{"formula": "mercury in copper at 500 K", "xc": "ML-r²SCAN", "grain boundary segregation free energy [eV]": -0.54}
{"formula": "antimony in titanium at 550 K", "xc": "ML-r²SCAN", "grain boundary segregation free energy [eV]": -0.31}
{"formula": "magnesium in cobalt at 850 K", "xc": "ML-r²SCAN", "grain boundary segregation free energy [eV]": -0.51}
{"formula": "gold in platinum at 850 K", "xc": "ML-r²SCAN", "grain boundary segregation free energy [eV]": -0.14}
{"formula": "nickel in rhodium at 550 K", "xc": "ML-r²SCAN", "grain boundary segregation free energy [eV]": -0.20}
{"formula": "zirconium in aluminum at 900 K", "xc": "ML-r²SCAN", "grain boundary segregation free energy [eV]": -0.42}
{"formula": "manganese in nickel at 400 K", "xc": "ML-r²SCAN", "grain boundary segregation free energy [eV]": -0.23}
{"formula": "tungsten in aluminum at 750 K", "xc": "ML-r²SCAN", "grain boundary segregation free energy [eV]": -0.35}
{"formula": "boron in ruthenium at 550 K", "xc": "ML-r²SCAN", "grain boundary segregation free energy [eV]": -1.67}
{"formula": "Rh in Al at 400 K", "xc": "ML-r²SCAN", "grain boundary segregation free energy [eV]": -0.52}
{"formula": "nitrogen in tantalum at 400 K", "xc": "ML-r²SCAN", "grain boundary segregation free energy [eV]": -1.34}
{"formula": "P in Mo at 900 K", "xc": "ML-r²SCAN", "grain boundary segregation free energy [eV]": -1.75}